formula  symmetry  system  functional  remark  result
Sr$_4$P$_2$O (001) covered by MgO (100), coincidence cell 2  -  -  ML-r2SCAN+rVV10 with HSE06 band edges  -  valence offset (film less substrate) -2.7 eV
amorphous Sb28Se42Te30  -  -  ML-r2SCAN+rVV10  a learned potential made the glass  density 5.4 g/cm³
LuYMgSnO$_6$  Pc  -  ML-HSE06  -  electronic permittivity 3.7
crystalline Mo3NbC4 on amorphous ZrO2 with 4.5 O/nm² between them  -  -  ML-r²SCAN  a learned potential made the glass  unrelaxed work of separation 3.1 J/m²
thorium zirconium nitride Th$_8$ZrN$_6$  R3m  -  ML-r²SCAN  -  resistivity at 300 K 56 μΩ cm
hafnium oxide Hf$_4$O$_5$  R$\bar{3}$m  (10$\bar{1}$1) facet  ML-r²SCAN  -  surface energy 1.6 J/m²
Ba6Sb2PN  P21/c  (001) surface  ML-r2SCAN+rVV10  -  ionization potential 2.5 eV
O  P3$_1$21  (01$\bar{1}$1) facet, from the bulk band edges  ML-HSE06  -  ionization potential 7.7 eV
Ta$_6$Ni$_4$B$_6$C$_3$  Amm2  (211) facet  ML-RPBE  -  adsorption energy of H by RPBE -0.7 eV
bilayer TiCu2O4  -  -  ML-r2SCAN+rVV10  this method failed a lab check  work of separation 0.44 J/m²
In3Y on amorphous ZrO2  -  -  ML-r²SCAN  a learned potential made the glass; this method failed a lab check  effective work function 3.7 eV
80SnO$_2$·13GeO$_2$·7ZnO glass  -  -  ML-r2SCAN+rVV10  a learned potential made the glass  Young's modulus 119 GPa
osmium gallium germanide Os$_6$GaGe  Cmcm  -  ML-r²SCAN  -  formation energy 0.2 eV per atom
Tl$_2$Cu(CO$_3$)$_2$  P2$_1$/c  (001) facet, from the bulk band edges  ML-HSE06  -  ionization potential 6.3 eV
non-crystalline Co$_{61}$Fe$_{16}$B$_{23}$  -  -  ML-r²SCAN  a learned potential made the glass  density 8.1 g/cm³
BiCuO4  P2/c  O vacancy  an ML model of the study of a defect (r2SCAN, against HSE06's band edges)  further charges may be stable  defect's formation energy in mid-gap, under the growth that favours it 0.3 eV